Compound & Space group & Functional & Result \\
\hline
Cs3Ba2US6 & P3 & ML-HSE06 & electronic permittivity 4.04 \\
Ba2SrTiO6 & I4/m & ML-HSE06 & electronic permittivity 3.94 \\
K2NaVO4 & Cmc21 & ML-HSE06 & electronic permittivity 2.55 \\
orthorhombic La$_{3}$AsO$_{6}$ & Cmc2$_{1}$ & ML-r2SCAN+U and HSE06 & electronic permittivity 3.78 \\
rhombohedral ZnY$_{2}$S$_{4}$ & R3m & ML-HSE06 & electronic permittivity 5.36 \\
orthorhombic Sr$_{2}$N$_{2}$O$_{7}$ & Cmcm & ML-r2SCANh & electronic permittivity 2.50 \\
NdBi2O4I & P4/mmm & ML-r²SCAN & electronic permittivity 6.06 \\
Sr3(PO4)2 & P-1 & ML-HSE06 & electronic permittivity 2.69 \\
hexagonal CaWSiN$_{4}$ & P6$_{3}$ & ML-r²SCAN & electronic permittivity by r2SCAN 5.07 \\
AlIrO3 & P63/mmc & ML-HSE06 & electronic permittivity 5.04 \\
rhombohedral LaCoInO$_{5}$ & R$\bar{3}$ & ML-r2SCAN+U and PBEsol+U & electronic permittivity 8.6 \\
trigonal ZrSbO$_{4}$ & P$\bar{3}$m1 & ML-HSE06 & electronic permittivity 3.99 \\